Machine-learning estimates, not calculations

compound, theory, remark, work of separation W_sep [J/m^2]
Pm-3m RuAl(111) on R-3m LiPb(10-11), estimated r²SCAN+rVV10, -, 2.94
P63/mmc Na3As(0001) on Immm RbO(001), estimated r²SCAN+rVV10, -, 0.22
cubic Laves phase HfMo2(110)/cubic TiRu(111), estimated r²SCAN+rVV10, -, 5.26
cubic LuRh2(100)/hexagonal Nd(0001), estimated r²SCAN+rVV10, -, 3.3
Fm-3m Al(100) on C2/c Pd5B2(100), estimated r²SCAN+rVV10, -, 3.64
Fm-3m Ca(111) on I4/m Nb4N5(001), estimated r²SCAN+rVV10, -, 1.89
cubic FeNi3(110)/cubic Laves phase ScNi2(100), estimated r²SCAN+rVV10, -, 4.35
Al(111) on Ti-ended Ti2SC(0001) (211 MAX structure), estimated r²SCAN+rVV10, "this method has passed no lab check, and failed one on pairs that react", 3.65
fcc Au(110)/cubic ZrN(100), estimated r²SCAN+rVV10, -, 2.18
P63/mmc MoTe2(0001) on F-43m BAs(110), estimated r²SCAN+rVV10, -, 0.3
orthorhombic Cu3Sn(100)/hexagonal TaSi2(0001), estimated r²SCAN+rVV10, -, 2.95
rhombohedral RbErO2(0001)/cubic CaO(100), estimated r²SCAN+rVV10, -, 0.17
cubic ThN(100)/columbite CaNb2O6(010), estimated r²SCAN+rVV10, this method failed a lab check: work of separation, 2.18
tetragonal TiAl3(112)/trigonal Sb2Te(0001), estimated r²SCAN+rVV10, -, 1.11
Be(0001) on MgTiO3(10−14) (ilmenite structure), estimated r²SCAN+rVV10, this method failed a lab check: a work of adhesion's change between two substrates, 1.07
P42/mmc PtS(110) on Fddd RuAl2(111), estimated r²SCAN+rVV10, -, 2.61